Properties predicted by machine learning (not calculations)

Q: What does ML-r²SCAN+rVV10 shifted to the HSE06 gap give for orthorhombic AgLiS<sub>3</sub>Si (No. 20)?
A: The refractive index at 589 nm for light polarized along c is 2.33.

Task: estimate the ML-r²SCAN shifted to the HSE06 gap result for rhombohedral B<sub>2</sub>HfMgO<sub>6</sub> (No. 148).
Answer: refractive index at 589 nm for light polarized along c 1.75

Task: estimate the ML-r²SCAN result for tetragonal LaRhInTa<sub>2</sub> intermetallic (No. 129).
Answer: SOC-corrected formation energy -0.31 eV atom⁻¹

Task: estimate the ML-r²SCAN result for orthorhombic Ba<sub>2</sub>Ca intermetallic (No. 69).
Answer: magnetic moment 0.003 μB/atom

Q: What does ML-r²SCAN+rVV10 give for WRuSb4 (P21212)?
A: The E<sub>coh</sub> is 4.38 eV atom⁻¹.

Task: estimate the ML-r²SCAN+rVV10 result for trigonal Cl<sub>2</sub>H<sub>18</sub>Hf<sub>6</sub>N<sub>18</sub>O<sub>4</sub>Ta (No. 143).
Answer: inverse volume compressibility 39 GPa

Q: What does ML-r²SCAN with HSE06 band edges give for fluorine replacing selenium in trigonal Ca<sub>3</sub>S<sub>2</sub>Se (No. 164) (remark: further charges may be stable)?
A: The E<sub>c</sub> − ε(0/+) is 0.03 eV.

Task: estimate the ML-r²SCAN result for hexagonal NiPd<sub>7</sub>Rh<sub>32</sub>Sn<sub>24</sub>Y<sub>16</sub> (No. 194).
Answer: reflectivity (650 nm) 53.2 %

Task: estimate the ML-r²SCAN result for tetragonal nickel germanide Ni<sub>3</sub>Ge (No. 139).
Answer: reflectivity (450 nm) 50.7 %

Task: estimate the ML-r²SCAN result for tetragonal lanthanum palladium zinc germanide La<sub>2</sub>Pd<sub>3</sub>ZnGe<sub>4</sub> (No. 115).
Answer: speed of longitudinal sound waves 4.47 km/s

Q: What does ML-r²SCAN with HSE06 band edges give for chlorine replacing oxygen in monoclinic calcium gallium oxide Ca<sub>11</sub>Ga<sub>14</sub>O<sub>32</sub> (No. 5) (remark: further charges may be stable)?
A: The E<sub>c</sub> − ε(-/0) is 0.46 eV.

Q: What does ML-r²SCAN+rVV10 give for monoclinic Ge<sub>4</sub>In<sub>6</sub>P<sub>12</sub>Se<sub>3</sub>Te<sub>4</sub> (No. 5)?
A: The cohesive energy E<sub>c</sub> including the spin-orbit interaction is 3.35 eV atom⁻¹.

Q: What does ML-r²SCAN give for tetragonal Pt<sub>7</sub>SnGa<sub>2</sub> intermetallic (No. 139)?
A: The magnetic moment is 0.000 μB/atom.

Q: What does ML-r²SCAN+rVV10 give for Cr3VO4 (P-4m2)?
A: The vibrational free energy F<sub>vib</sub> at T = 100 K is 63.8 meV per atom.

Task: estimate the ML-r²SCAN result for tetragonal InPt<sub>2</sub>Al<sub>2</sub> intermetallic (No. 139).
Answer: elastic constant C<sub>12</sub> 110 GPa

Task: estimate the ML-r²SCAN+U result for rhombohedral magnesium zinc cobalt oxide MgZnCo<sub>3</sub>O<sub>8</sub> (No. 166).
Answer: κ<sub>ph</sub>,min 1.57 W m-1 K-1